As₃P₄ [Ia3̄]; ML-PBEsol; phonon-limited resistivity at 300 K 45.7 μΩ cm